Approximate values from a learned model for known or invented materials (not simulated directly).

GaZn<sub>2</sub>CuO<sub>4</sub> (1 0 1) (No. 43), from the bulk band edges | ML-HSE06 | VBM depth below vacuum: 5.97 eV
Fm-3m K2Te(111) on Pm-3m CsCl(110) | ML-r2SCAN+rVV10 with HSE06 band edges | hole barrier from K<sub>2</sub>Te into CsCl: 2.77 eV
amorphous Si<sub>0.85</sub>Ca<sub>0.15</sub>O<sub>0.537</sub>N<sub>0.876</sub> | ML-r²SCAN (remark: a learned potential made the glass) | zero-frequency dielectric constant: 8.4
Ta<sub>2</sub>Ba<sub>2</sub>TeO<sub>10</sub> (No. 61) | ML-r²SCAN | electron effective mass m*: 1.40 m_0
Pb-doped Au at 600 K | ML-r²SCAN | grain boundary segregation free energy: -0.47 eV
a-Sr<sub>0.7</sub>Hf<sub>0.3</sub>O<sub>1.3</sub>/InP interface | ML-r2SCAN with hybrid band edges (remark: a learned potential made the glass; this method failed a lab check) | ΔE<sub>c</sub> (Sr<sub>0.7</sub>Hf<sub>0.3</sub>O<sub>1.3</sub> relative to InP): 2.21 eV
Ga<sub>4</sub>Cu<sub>3</sub>InCa<sub>2</sub> (No. 115) | ML-r²SCAN | modulus of rigidity (G): 33.2 GPa
GaY<sub>3</sub>O<sub>6</sub> (No. 36) | ML-r²SCAN | isotropic average of the lattice thermal conductivity tensor at 300 K without isotopic disorder (phonon Boltzmann equation, r2SCAN meta-GGA): 5.7 W m-1 K-1
Sc<sub>2</sub>Cu<sub>3</sub>RbTe<sub>5</sub> (No. 63) | ML-r²SCAN | modulus of rigidity (G): 22.2 GPa
Cu<sub>3</sub>AsS<sub>4</sub>(110) (Pmn2<sub>1</sub>) on top of SrSe(100) (Fm-3m) | ML-r2SCAN+rVV10 (remark: this method failed a lab check) | work of separation: 0.44 J/m^2
ZnV2O6 (P-1) | ML-PBEsol+U (remark: without LO-TO splitting) | highest Γ-point phonon frequency: 966 cm⁻¹
MnP2O7 (P21), (10-2) surface, from the bulk band edges | ML-r²SCAN | VBM depth below vacuum: 9.15 eV
amorphous Si68Hf24Y8 oxide | ML-r²SCAN (remark: a learned potential made the glass) | zero-frequency dielectric constant: 6.87
ZnCu<sub>2</sub>SiO<sub>4</sub> (No. 121), silicon antisite on the zinc site | ML-r2SCAN+rVV10 with HSE06 band edges (remark: further charges may be stable) | (+/0) defect level above the top of the valence band: 1.56 eV
a-HfSiO<sub>4</sub> with a crystalline Co<sub>3</sub>Fe overlayer, with 2 O/nm² at the interface | ML-r²SCAN (remark: a learned potential made the glass; this method failed a lab check) | metal gate effective work function: 4.93 eV
Cu<sub>2</sub>MgCaP<sub>2</sub> (No. 164) | ML-r²SCAN | E<sub>f</sub>: -0.74 eV atom⁻¹